Task: estimate the ML-r²SCAN+rVV10 result for the ZrSiS/1L-PbI2 contact.
Answer: work of adhesion W_adh for rigid separation 0.23 J m-2

Task: estimate the ML-r2SCAN result for a NbNi3/InAlP2(001) Schottky junction.
Answer: interfacial energy 0.45 J m-2

Q: What does ML-r²SCAN+rVV10 give for the (001) surface of PrB2O4Cl [P-1, No. 2] (remark: 4f levels left out)?
A: The VBM depth below vacuum is 8.17 eV.

Task: estimate the ML-r2SCAN result for the (100) surface of W2ZnB2 [P4/mbm, No. 127].
Answer: vacuum work function 4.52 eV